Estimated by a model fitted to DFT

Q: What does ML-r²SCAN+rVV10 give for Fd-3m Ti2C(100) on Fd-3m MgRh2O4(100) (remark: this method failed a lab check: work of separation)?
A: The interface separation energy is 6.3 J/m².

Task: estimate the ML-r²SCAN+rVV10 result for a Co$_2$B(211)/monoclinic MoO$_2$(010) junction.
Answer: interface separation energy 2 J/m²

Task: estimate the ML-r²SCAN+rVV10 result for a Ti$_3$Al(10$\bar{1}$0)/GaGeTe(0001) junction (remark: this method failed a lab check: work of separation).
Answer: interface separation energy 1.73 J/m²

Q: What does ML-r²SCAN+rVV10 give for a Ti$_3$AlC(110)/FePt(101) junction?
A: The interface separation energy is 4.14 J/m².